Approximate values: calculated results with some random noise added.

Next is trigonal SiO$_{2}$(10$\bar{1}$0) with an orthorhombic KO(111) overlayer, where approximate r2SCAN+rVV10 with HSE06 band edges puts the conduction band step from SiO$_{2}$ to KO at about 0.64 eV.
We consider rhombohedral RbDyO$_{2}$(10$\bar{1}$1) with a monoclinic La$_{2}$Si$_{2}$O$_{7}$(001) overlayer (remark: 4f levels left out), for which the approximate r2SCAN+rVV10 with HSE06 band edges conduction band step from RbDyO$_{2}$ to La$_{2}$Si$_{2}$O$_{7}$ is 0.06 eV.
Entry for I222 Ag2BaSnSe4(001) on P43212 ZnP2(001): approximate r2SCAN+rVV10 with HSE06 band edges conduction band step from ZnP$_{2}$ to Ag$_{2}$BaSnSe$_{4}$ = about -1.38 eV.
The approximate r2SCAN+rVV10 with HSE06 band edges prediction for the conduction band step from Ca$_{2}$GeO$_{4}$ to HfO$_{2}$ of γ-Ca$_{2}$GeO$_{4}$(010) with a ferroelectric orthorhombic HfO$_{2}$(210) overlayer is 0.4 eV.
Using approximate r2SCAN+rVV10 with HSE06 band edges, we find that the conduction band step from Cu$_{2}$ZnSiTe$_{4}$ to InP for tetragonal Cu$_{2}$ZnSiTe$_{4}$(001) with a cubic InP(100) overlayer is 1.04 eV.
We consider SiO$_{2}$(101) (P4$_{1}$2$_{1}$2) with an ilmenite-type CaSnO$_{3}$(0001) overlayer, for which the approximate r2SCAN+rVV10 with HSE06 band edges conduction band step from SiO$_{2}$ to CaSnO$_{3}$ is about 0.58 eV.
